Surrogate-model predictions:

At the ML-r2SCAN+rVV10 shifted to the HSE06 gap level, EuRb₂Te₂ in P3̄m1, no. 164 shows a nc(589 nm) of 2.14.
According to ML-r2SCAN with spin–orbit coupling, Ba₈As₆Se₆S₂₃ in P6₃mc, no. 186 has a VB spin-splitting coefficient α of 0.0541 eV Å.
At the ML-r²SCAN level, LaY3Ho4O12 in Pm (at 300 K) shows a κL along c of 1.76 W/mK.
According to ML-HSE06 with spin–orbit coupling, In0.3125Ga0.6875As0.75Sb0.25/In0.5625Al0.4375As0.4375Sb0.5625 on GaSb(001) has an estimated band gap Eg of the first layer of 0.202 eV.
At the ML-r²SCAN level, Ni₅GaAu in P4/mmm, no. 123 shows an elastic stiffness C12 of 156 GPa.
At the ML model of an independent-particle absorption spectrum (r2SCAN+rVV10, shifted to HSE06's gap) level, Na₂HgSiTe₄ in I4̄, no. 82 shows a birefringence at 589 nm of 0.162.
According to ML-GW (G0W0@r2SCAN), Sn8Se7O in P-1 has an estimated energy gap including spin-orbit interaction of 1.15 eV.
At the ML-r²SCAN level, WMn₃O in P4/mmm, no. 123 shows an energy change from FM to the most stable non-FM ordering of -134 meV per magnetic atom.
At the ML-r²SCAN level, CaZn2WN4 in Pmn21 (at 300 K) shows a κL along c of 10.8 W/mK.
At the ML-r2SCAN+rVV10 level, the (001) surface of SrYAgSe2S in Cmcm shows an estimated E_gap at the surface of 1.53 eV.
At the ML-r²SCAN level, Zr₃Ti₄ReN₈ in Pbcm, no. 57 shows a magnetisation μ0M of 0.015 T.
According to ML-r²SCAN, Sr₃AlSbPbO₈ in P1̄, no. 2 has a polaron-renormalised hole mass of 5.0 m₀.